Surrogate-model predictions

A complex of a titanium atom occupying a silicon site and an extra, interstitial lithium atom in diamond cubic Si [Fd-3m] was studied in estimated HSE06, where its energy released by the reaction Ti_Si(0) + Li_i(+1) → Ti_Si–Li_i(+1) equals 0.17 eV. A complex of the Y_Ga substitutional defect and La on the Ga sublattice at nearest-neighbour separation in wurtzite GaN was studied in ML-predicted HSE06, where its binding energy for all-neutral constituents equals -0.05 eV.